Estimates, from a fitted model

For each compound: ML-estimated hardness H [GPa]; ML-estimated thermal conductivity [W/(m K)]
Bi0.35Cs0.65Ti0.6Zr0.4O3: 5.2 1.10
Y0.9Sc0.1H1.88: 3.82 36.0
LaHo2VO7 (No. 63): 7.8 1.46
Fe8.94S0.06Ge: 5.8 15.1